# Values estimated by a neural network for materials that may not exist (not calculations)

With ML-r²SCAN with spin–orbit coupling, we obtain for B14 Cu1 H14 I1 N2 O2 in Pc a r2SCAN band gap with spin-orbit coupling of 2.6 eV. Calculations on Ag1 F7 In1 Ir1 Rb2 in I-4 with ML-r²SCAN with spin–orbit coupling yield a r2SCAN band gap with spin-orbit coupling of 1.6 eV.